Neural-network predictions for materials that may not exist (not simulated directly)

Crystal & Space group & Method & Estimated E_g [eV] \\
\hline
Sn7Ni4GaY12 & P63mc & ML-r2SCAN & 0.00 \\
TlReO4F2 & Pnma & ML-r2SCAN+rVV10 & 2.72 \\
Ta8Ba7O24 & I4/mmm & ML-r2SCAN & 0.00 \\
PtRhSi2 & P21/m & ML-PBEsol & 0.00 \\
AgNi2Al3La3 & P-62m & ML-PBEsol & 0.00 \\
ordered Mg0.5Cd0.5Se & Pmn21 & ML-r2SCANh & 2.60 \\
Ti3PbO7 & C2 & ML-r2SCAN & 2.38 \\
Au4Zn5Al6La2Ba & P4/nmm & ML-r2SCAN & 0.00 \\